Estimates, from a fitted model

Columns: ML-estimated Debye temperature θ_D [K]; ML-estimated shear modulus G [GPa]; ML-estimated volume per atom [Å³]; ML-estimated hardness [GPa]; ML-estimated polycrystalline bulk modulus [GPa]
Ge2Pt4Rh: 230, 59, 14.91, 3.73, 213